Estimates, from a fitted model

Columns: ML-estimated energy gap [electronvolts]; ML-estimated highest zone-center phonon frequency [cm-1]; ML-estimated formation enthalpy [eV per atom]
Co0.99Mg0.01Ta2O5.85N0.1 is 3.08 910 -2.68
Na6SrS4 [P63mc] is 3.32 260 -1.47
Na2In2Ge0.95Si0.05Se6 is 2.48 330 -0.79
VCo0.85SbIr0.15 is 0.16 290 -0.28
ordered Hf0.25Zr0.75O2 is 5.13 760 -3.83
Ge0.6Si0.4O2 is 6.32 1100 -2.42
Bi2Te0.32Se2.68 is 0.32 170 -0.28
rubidium lithium yttrium bromide Rb2LiYBr6 is 5.61 230 -2.12
H12N10Sr3W2 is 3.07 2800 -0.51
KSn0.48B5Pb0.52O9 is 3.38 1500 -2.45
GaN0.96As0.04 is 2.85 690 -0.69
BaCa2FeO4F is 2.34 710 -3.02
BeIn2HgSeS4 is 2.11 570 -0.70
AgRhSe0.2S1.8 is 0.97 360 -0.38
Nb0.5Ta0.5AgSe2O7 is 3.21 950 -1.46
Ge0.13TePb0.87 is 0.30 49 -0.33
Rb9Ag9As8Sb2 is 0.90 230 -0.37
EuCuSe0.75S0.25O is 1.47 430 -1.95
AlNb(SeO3)3 is 3.93 950 -1.76
Rb9As3OsS11 is 1.67 440 -1.01
ErCuSeF is 2.36 330 -2.25
Ca-Mg-Bi compound CaMg5Bi4 [P-3m1, #164] is 0.13 240 -0.48
Ba3Ni2(BrO2)2 is 2.29 610 -2.27
Fe2P2PtSe6 is 1.15 500 -0.36